Throughout this document, values are a machine-learned model's estimates of what the named functional would produce, not calculations or measurements. Some random noise has been added.

For a system consisting of cuprite Cu2O with a single N interstitial sitting right next to a single Zr interstitial, the ML-HSE06 pair binding strength (energy by which the neutral pair lies below its separate neutral constituents) is about 3.8 eV.
Property: neutral binding energy (referenced to the two isolated neutral defects, positive if pairing is favoured); system: a pair of adjacent defects in WS2 (P63/mmc) comprising the Zn-on-W substitution and the As_W substitutional defect; ML-HSE06 value: 0.90 eV.
The ML-HSE06 data give the pair binding strength (energy by which the neutral pair lies below its separate neutral constituents) for bixbyite Y2O3 containing a single Na interstitial and the Li_i defect as nearest neighbours as 0.9 eV.
Note that the ML-HSE06 neutral binding energy (referenced to the two isolated neutral defects, positive if pairing is favoured) for the nearest-neighbour configuration of the Mo_i defect and Ga at a site normally held by Si in 4H-SiC is 3.38 eV.
For reference, the ML-HSE06 neutral-pair binding energy (positive when the pair is more stable than its separate neutral parts) for θ-Al2O3 with Si occupying one O site sitting right next to an interstitial Ti atom is 3.6 eV.
System: the nearest-neighbour pair of one Sn atom in place of a host B atom and the W interstitial in BAs (F-43m); functional: ML-HSE06; pair stabilization energy (energy saved by combining two neutral defects into a neutral complex): about -0.7 eV.
Modelling the Cl_i defect in the first coordination shell of one Bi atom in place of a host O atom in rutile TiO2 with ML-HSE06, one finds that the complex binding energy (sum of the two neutral formation energies minus that of the neutral pair) is 3.87 eV.
For the binding energy (neutral pair relative to its separate neutral parts, positive if bound) of the nearest-neighbour configuration of an extra C atom between lattice sites and Ti at a site normally held by Si in Si3N4, ML-HSE06 yields about 1.5 eV.
Q: What is the ML-HSE06 binding energy (neutral pair relative to its separate neutral parts, positive if bound) for the H_i defect and the Cu interstitial on neighbouring sites in AlAs? A: 1.06 eV.
In this work, the binding energy for the Li_i defect and an extra H atom between lattice sites in adjacent positions in the bixbyite Sc2O3 lattice (remark: all defects neutral) at the ML-HSE06 level is 0.2 eV.
The ML-HSE06 result for the defect-pair binding energy (all species neutral, positive for attraction) of Cr occupying one Al site adjacent to the Al vacancy in zinc-blende AlAs is 0.7 eV.
Density functional theory with ML-HSE06 puts the pair stabilization energy (energy saved by combining two neutral defects into a neutral complex) for Ti at an interstitial site next to one Li atom in an interstitial position in litharge-type SnO at 0.8 eV.
We report the ML-HSE06 neutral-state binding energy for Cr on the Ga sublattice in the first coordination shell of Cr at an interstitial site in In0.5Ga0.5As, with In and Ga in alternate (001) planes (the real alloy is mostly random) as 1.70 eV.
The ML-HSE06 number for the complex binding energy (sum of the two neutral formation energies minus that of the neutral pair) of interstitial Ag adjacent to P at a site normally held by As in zinc-blende GaAs is 0.2 eV.
The ML-HSE06 result for the pairing energy (isolated neutral defects minus neutral pair, positive if bound) of 4H-SiC containing a single Bi atom replacing C and the Pt_Si substitutional defect as nearest neighbours is 3.7 eV.
